Approximate values from a learned model for known or invented materials (not simulated directly).

We ran ML-HSE06 on the (01-12) surface plane of magnesium titanium zinc oxide (MgTi3Zn2O9) in R-3 (from the bulk band edges) and found that its ionization potential (IP) is 7.71 eV.
We ran ML-r²SCAN on the (010) surface plane of nickel dioxide (NiO2) in Pnnm (from the bulk band edges) and found that its ionization potential (IP) is 7.73 eV.
We ran ML-r²SCAN on the (122) surface plane of rubidium pyroselenite (Rb2Se2O5) in P1 (from the bulk band edges) and found that its ionization potential (IP) is 5.69 eV.
We ran ML-HSE06 on the (001) surface of C12H6Br2Cu2MnN8 in C2/c (from the bulk band edges) and found that its ionization potential (IP) is 6.20 eV.
When the (102) surface plane of copper scandium indium sulfide (CuSc2InS4) in Pmma (from the bulk band edges) is calculated with ML-HSE06, the ionization potential (IP) is 5.20 eV.
We ran ML-r²SCAN on the (100) surface plane of GeNiS in Pca2_1 (from the bulk band edges) and found that its ionization potential (IP) is 5.22 eV.
When the (0001) surface of LaAlTeO6 in P312 (from the bulk band edges) is calculated with ML-HSE06, the ionization potential (IP) is 5.63 eV.
When the (110) surface of Mn2V2O7 in C2/m (from the bulk band edges) is calculated with ML-r2SCAN+U, the ionization potential (IP) is 6.23 eV.
When the (110) surface plane of F6GeKRb in Cm (from the bulk band edges) is calculated with ML-r²SCAN, the ionization potential (IP) is 8.34 eV.
When the (010) surface plane of barium tin sulfide (BaSn2S5) in Pccn (from the bulk band edges) is calculated with ML-HSE06, the ionization potential (IP) is 5.83 eV.
When the (010) surface plane of gadolinium zinc oxide (Gd2ZnO4) in C2/m (from the bulk band edges) is calculated with ML-r²SCAN, the ionization potential (IP) is 5.07 eV.
When the (01-12) surface plane of F6GeNi in R-3 (from the bulk band edges) is calculated with ML-HSE06, the ionization potential (IP) is 10.89 eV.
We ran ML-r²SCAN on the (001) surface plane of K4Na2O8Xe in P2_1 (from the bulk band edges) and found that its ionization potential (IP) is 3.03 eV.
When the (110) surface plane of calcium niobium oxide (Ca5Nb2O10) in Cmc2_1 (from the bulk band edges) is calculated with ML-r²SCAN, the ionization potential (IP) is 5.45 eV.
When the (10-1) surface plane of Ba3Na2O10RaSn2 in P1 (from the bulk band edges) is calculated with ML-r²SCAN, the ionization potential (IP) is 3.97 eV.
When the (01-15) surface plane of AsLiMoS in R3m (from the bulk band edges) is calculated with ML-r2SCAN+rVV10, the ionization potential (IP) is 4.40 eV.
When the (110) surface of InTa3N6 in Ia-3 (from the bulk band edges) is calculated with ML-HSE06, the ionization potential (IP) is 5.68 eV.
When the (001) surface plane of rubidium mercury chloride (Rb2HgCl4) in Pnma (from the bulk band edges) is calculated with ML-r2SCAN+rVV10, the ionization potential (IP) is 6.43 eV.
We ran ML-r²SCAN on the (101) surface plane of zinc tin nitride (ZnSnN2) in I-42d (from the bulk band edges) and found that its ionization potential (IP) is 5.78 eV.
We ran ML-r²SCAN on the (110) surface plane of CaReO4Br·2H2O in Cmcm (from the bulk band edges) and found that its ionization potential (IP) is 7.07 eV.
When the (001) surface plane of CuLa2O14S2Te2 in P-1 (from the bulk band edges) is calculated with ML-HSE06, the ionization potential (IP) is 8.05 eV.
We ran ML-HSE06 on the (01-12) surface of CuHAsO4 in R-3 (from the bulk band edges) and found that its ionization potential (IP) is 8.93 eV.
We ran ML-HSE06 on the (111) surface plane of Cs2O2Sr in Pnma (from the bulk band edges) and found that its ionization potential (IP) is 2.68 eV.
We ran ML-HSE06 on the (010) surface of Mg2GaAsN4 in Pmn21 (from the bulk band edges) and found that its ionization potential (IP) is 5.39 eV.
When the (10-1) surface of Ba2CoAsO6 in P21/c (from the bulk band edges) is calculated with ML-HSE06, the ionization potential (IP) is 6.23 eV.
We ran ML-r²SCAN on the (100) surface plane of barium zinc fluoride (Ba2ZnF6) in Cmce (from the bulk band edges) and found that its ionization potential (IP) is 7.45 eV.
We ran ML-r2SCAN+rVV10 on the (2-1-11) surface plane of AsGaGe6S2 in P31m (from the bulk band edges) and found that its ionization potential (IP) is 4.90 eV.
When the (10-2) surface of BaIn2As2 in P2/m (from the bulk band edges) is calculated with ML-r2SCAN+rVV10, the ionization potential (IP) is 3.35 eV.
When the (110) surface plane of B2Na2SSe3 in Pm (from the bulk band edges) is calculated with ML-HSE06, the ionization potential (IP) is 5.39 eV.
When the (010) surface plane of F14H2MgSb2 in Pnma (from the bulk band edges) is calculated with ML-r²SCAN, the ionization potential (IP) is 10.93 eV.
When the (010) surface of Cu2HgSiTeS3 in Cm (from the bulk band edges) is calculated with ML-HSE06, the ionization potential (IP) is 5.92 eV.
When the (001) surface of CaBiO(PO4) in P-1 (from the bulk band edges) is calculated with ML-HSE06, the ionization potential (IP) is 6.43 eV.